1. HgTe/Mg0.0625Cd0.25Zn0.6875O on a (0001) ZnO substrate: ML-HSE06 + SOC (remark: this method failed a lab check) electron barrier from the first layer into the second 0.40 eV
2. monoclinic Zn3Te2S in No. 9: ML-r²SCAN mean lattice thermal conductivity with one isotope of each element at 300 K by the Boltzmann equation in r2SCAN 10.8 W/(m K)
3. orthorhombic Cd2ScInSe5 in No. 36: ML-r²SCAN+rVV10 (remark: without LO-TO splitting) top optical phonon 274 cm-1
4. amorphous Sb54Se34Te12: ML-r²SCAN+rVV10 (remark: a learned potential made the glass) Young's modulus 23.2 GPa